AgSbO7S2 (P1), (210)-oriented surface, from the bulk band edges by ML-HSE06 → VBM depth below vacuum 7.27 eV
CaSr2Ra3O6 (P4mm) by ML-HSE06 → estimated band gap 3.42 eV